Estimates for ideal, clean interfaces

{"formula": "CuAu(101) on SrO(001) (rock salt structure)", "xc": "surrogate r2SCAN+rVV10", "remark": "this method failed a lab check: a work of adhesion's change between two substrates", "interfacial cleavage energy [J m-2]": 0.9}